Approximate values: calculated results with some random noise added.

As for the Lu_Hf-Sn_Hf complex in monoclinic hafnium oxide (P21/c), the (+1/0) thermodynamic transition level below the conduction band edge with approximate hybrid DFT (HSE06) comes out at 5.34 eV.
For reference, the approximate DFT (r2SCAN) vacancy formation energy for V_Ag-mediated Ru_Ag diffusion in silver is 1.08 eV.
In the approximate HSE06 + SOC description of the Ge0.96875Si0.03125/Ge0.6875Si0.3125 heterojunction on Ge(001), the band offset CBM(Si0.3125Ge0.6875) − CBM(Si0.03125Ge0.96875) is about -0.02 eV.
Within approximate HSE06 + SOC, the band offset VBM(In0.1875Al0.8125As) − VBM(Ge0.875Sn0.125) for the Al0.8125In0.1875As/Sn0.125Ge0.875 heterojunction on Ge(110) comes to about -1.36 eV.
Estimated band offset CBM(InSe) − CBM(WS2) for InSe on WS2 (approximate r2SCAN+rVV10 with HSE06 band edges): about -0.17 eV.
When LaOCl on ZrS2 is treated with approximate r2SCAN+rVV10 with HSE06 band edges, the band offset CBM(LaOCl) − CBM(ZrS2) is 2.79 eV.
The approximate DFT (r2SCAN) value of the maximum E_saddle among steps that move the dopant for V_Ag-mediated Sn_Ag diffusion in silver is about 0.34 eV.
Property: (+6/+5) thermodynamic transition level above the valence band edge; system: the C_O-W_In complex in bixbyite indium oxide (Ia-3) (remark: C_O–W_In(+6) has rearranged away from the named sites; the host may rearrange around C_O–W_In(+6); C_O–W_In(+6) may not be converged; C_O–W_In(+5) has rearranged away from the named sites; the host may rearrange around C_O–W_In(+5); C_O–W_In(+5) may not be converged; a level of C_O–W_In may be missing); approximate PBE0 value: about 1.6 eV.
The approximate r2SCAN+rVV10 with HSE06 band edges value of the band offset CBM(LaOCl) − CBM(MoSSe) for a bilayer with LaOCl on top of MoSSe is about 1.04 eV.
The approximate hybrid DFT (HSE06) result for the metastable (+2/+1) thermodynamic transition level below the conduction band edge of the C_Si-O_i complex in β-silicon nitride (remark: C_Si–O_i(+2) can rearrange into a lower defect; C_Si–O_i can rearrange into a lower defect; the host may rearrange around C_Si–O_i(+2)) is about 5.7 eV.
Result for the F_O-Sn_Hf complex in baddeleyite-type hafnium oxide, approximate DFT (r2SCAN) level, metastable (+1/0) thermodynamic transition level above the valence band edge: 3.68 eV.
For a system consisting of the B_Si-Si_Hf complex in zircon-type hafnium silicate, the approximate PBE0 E_bind for B_Si^{-1} + Si_Hf^{-1} -> (B_Si-Si_Hf)^{-2} (> 0 is attractive) is 0.7 eV.
With approximate hybrid DFT (HSE06), the (-1/-3) thermodynamic transition level below the conduction band edge for the Sc_Hf-Sn_Hf complex in monoclinic hafnium oxide is about 1.3 eV.
Method: approximate DFT (r2SCAN); property: ΔE relative to the closest pair (lowest found, q = -1, d = 3.98 Å); structure: the F_S-Ti_Mo complex in 2H-molybdenum disulfide; value: about 0.62 eV.
For C on Si's site next to F on O's site in alpha-quartz SiO2 (P3221) (remark: the host may rearrange around F_O(0)), the E_bind for neutral pair from neutral constituents (> 0 is attractive) expected from approximate hybrid DFT (HSE06) is 1.91 eV.
